# Predictions of a model fitted to DFT for materials that may not exist (not first-principles results)

At the ML-DFT (r2SCAN) level, Hf3ScCo4Ru4Rh3W in C2/m shows a C66 of 101.9 GPa.
At the ML-DFT (r2SCAN) level, Ta2V3B4 in P2_1/c shows a C66 of 228.9 GPa.
At the ML-DFT (r2SCAN) level, GdIr2CP in Cmcm shows a C66 of 83.6 GPa.
According to ML-r2SCAN+rVV10, La6CoTe2 in C2/m has a C66 of 23.9 GPa.